Machine-learning estimates, not calculations

Within ML-estimated HSE06, a nearest-neighbor pair of C in place of one N atom and C in place of one N atom in beta-Si3N4 (space group P63/m) (remark: shallow levels aren't counted) is found to have a +2/+1 thermodynamic level (from VBM) of 0.85 eV. Within ML-HSE06, the Be_i-H_i pair in monoclinic ZrO2 is found to have a binding energy (positive if they attract) (Be_i(+2) + H_i(-1) → Be_i–H_i(+1)) of 1.29 eV. A complex of Ag at a Mg site and an extra, interstitial F atom in MgO (space group Fm-3m) was studied in ML-HSE06, where its defect-pair binding energy for Ag_Mg(0) + F_i(-1) → Ag_Mg–F_i(-1) equals 0.46 eV. The first-neighbour pair formed by the Sr_Hf substitutional defect and Re occupying one Hf site in hafnon, HfSiO4 was studied in ML-HSE06, where its complex binding energy for total charge +3 equals -0.03 eV. Within ML-predicted HSE06, Si on In's site next to a vacancy of O in InGaZnO4 (space group P2/m) (an ordered alloy) (remark: shallow levels aren't counted) is found to have a transition level above valence band (+3/+1) of 2.67 eV. Within estimated HSE06, calcium at a boron site next to a F_i interstitial in c-BN (remark: shallow levels aren't counted) is found to have a +1/0 charge-state transition energy above the VBM of 0.58 eV. I on Si's site next to a vacancy of Si in 4H-SiC was studied in ML-estimated HSE06 (remark: shallow levels aren't counted), where its 0/-1 charge-state transition energy above the VBM equals 2.04 eV. An extra H atom between lattice sites adjacent to W at a site normally held by Cu in cuprite Cu2O was studied in ML-HSE06, where its reaction energy gain for W_Cu(+1) + H_i(0) → W_Cu–H_i(+1) equals 0.27 eV. The nearest-neighbour pair of substitutional Ta on the B site and Li at an interstitial site in cubic BAs (space group F-43m) was studied in surrogate HSE06, where its charge-neutral pair binding energy equals 0.55 eV. Within ML-HSE06 hybrid DFT, an interstitial vanadium atom adjacent to an interstitial Li atom in wurtzite GaN (space group P63mc, #186) is found to have a pair binding energy (positive means attraction) for Fermi energy at the valence band edge of -1.06 eV. A complex of Ge on the Y site and a Mg_Y substitution in bixbyite Y2O3 was studied in surrogate HSE06, where its binding energy of the +1 complex equals 0.57 eV. C occupying one O site paired with the Re-on-Ga substitution at nearest-neighbour distance in β-Ga2O3 was studied in surrogate HSE06 (remark: shallow levels aren't counted), where its transition level above valence band (+1/0) equals 2.9 eV.